Surrogate-model predictions

crystal  symmetry  case  method  result
monoclinic HfO2  -  Sn atom occupying a Hf site beside K replacing a Hf atom  estimated HSE06  association energy for K_Hf(-3) + Sn_Hf(0) → K_Hf–Sn_Hf(-3) 0.35 eV
wurtzite AlN  -  first-neighbour pair formed by the Fe-on-Al substitution and B occupying one Al site  estimated HSE06  binding energy of the neutral pair 0.15 eV
β-Si3N4  P63/m  first-neighbour pair formed by one C atom in place of a host N atom and Y at a site normally held by Si  ML-HSE06  fixed-charge binding energy for C_N(+1) + Y_Si(+1) + h⁺ → C_N–Y_Si(+3) 1.35 eV
α-Al2O3  R-3c  Cl_i interstitial beside substitutional Si on the Al sublattice  surrogate HSE06  complex binding energy with E_F at the conduction band's bottom 0.42 eV
hexagonal GaN  -  Y_Ga substitutional defect as a nearest neighbour of the Cd_Ga substitutional defect  ML-predicted HSE06  binding energy of the complex formed via Cd_Ga(-1) + Y_Ga(0) → Cd_Ga–Y_Ga(-1) 0.01 eV
alpha-quartz SiO2  -  single C interstitial directly beside the As_Si substitutional defect  surrogate HSE06  complex binding energy, As_Si(-1) + C_i(0) → As_Si–C_i(-1) 2.03 eV
Hf0.5Zr0.5O2 in hafnia's polar orthorhombic form, with Hf and Zr in alternate (001) planes  -  nearest-neighbor pair of lanthanum replacing a hafnium atom and iron replacing a hafnium atom  ML-estimated HSE06  energy lowering upon pairing, Fe_Hf(+1) + La_Hf(+1) → Fe_Hf–La_Hf(+2) 0.36 eV
bixbyite Sc2O3  -  nearest-neighbor pair of a vacant scandium site and zinc on the scandium site  surrogate HSE06  binding energy (attraction positive) for Zn_Sc(-1) + v_Sc(0) → Zn_Sc–v_Sc(-1) 0.6 eV
4H-SiC  P63mc  nearest-neighbor pair of a Zn atom occupying a Si site and a B atom occupying a C site  ML-estimated HSE06  binding energy when E_F lies at the valence band's top 1.62 eV
silicon  -  La on Si's site next to interstitial C  estimated HSE06  binding energy (positive if they attract) (Fermi level at mid-gap) 1.46 eV
bulk hexagonal BN  -  first-neighbour pair formed by F at an interstitial site and the B_N substitutional defect  ML-predicted HSE06  binding energy associated with B_N(+1) + F_i(+1) → B_N–F_i(+2) 2.66 eV
rutile TiO2  -  substitutional C on the O site immediately neighbouring substitutional C on the Ti site  ML-predicted HSE06  complex binding energy for total charge -2 1.72 eV
m-ZrO2  -  substitutional Ba on the Zr sublattice next to a S_O substitution  ML-predicted HSE06  binding energy in the neutral charge state 2.5 eV
diamond  -  nearest-neighbor pair of a Cl_i interstitial and gallium at a carbon site  ML-predicted HSE06  reaction energy gain for Ga_C(-1) + Cl_i(+1) → Ga_C–Cl_i(0) 2.01 eV
hexagonal La2O3  -  Ca substituting for La immediately neighbouring substitutional Ge on the La site  surrogate HSE06  binding energy (positive if they attract) (Ca_La(-1) + Ge_La(-1) → Ca_La–Ge_La(-2)) 0.05 eV
sinoite (Si2N2O)  -  Al at a site normally held by Si in the first coordination shell of one Sc atom in place of a host Si atom  ML-estimated HSE06  stabilization energy of the pair in Al_Si(-1) + Sc_Si(0) → Al_Si–Sc_Si(-1) 0.34 eV
zinc-blende InP  -  first-neighbour pair formed by one Ga atom in place of a host P atom and one O atom in place of a host P atom  ML-estimated HSE06  pair binding energy at total charge -1 0.86 eV
quartz-type GeO2  -  Te_O-Li_i pair  estimated HSE06  complex binding energy, Te_O(0) + Li_i(+1) → Te_O–Li_i(+1) 0.35 eV